Surrogate-model predictions

estimated r²SCAN+rVV10 predicts that Ni(001) on LaB6(111) (calcium hexaboride structure) (remark: this method has passed no lab check, and failed one on pairs that react) has a work of separation of 3.12 J/m².

estimated r²SCAN+rVV10 gives PdGa(100) deposited on PbSe(100) (remark: this method failed a lab check: work of separation) a work of separation of 0.94 J/m².

estimated r²SCAN+rVV10 gives Mo2C(111) deposited on Ti2AlN(0001) a work of separation of 4.68 J/m².

estimated r²SCAN+rVV10 predicts that Fm-3m InTe(100) on Pmmn Cu3Ge(100) has a work of separation of 1.05 J/m².

estimated r²SCAN+rVV10 predicts that Gd2BiO2(001) deposited on KI(110) (remark: this method failed a lab check: work of separation) has a work of separation of 0.78 J/m².

estimated r²SCAN+rVV10 predicts that P-4m2 CdZnTe2(112) [zincblende (110)] on I-42d AgGaTe2(110) has a work of separation of 0.82 J/m².

estimated r²SCAN+rVV10 predicts that Re(10-11) deposited on YN(100) (remark: this method failed a lab check: work of separation) has a work of separation of 2.41 J/m².

estimated r²SCAN+rVV10 gives V2C(010) deposited on BaBr2(101) (remark: this method failed a lab check: work of separation) a work of separation of 1.06 J/m².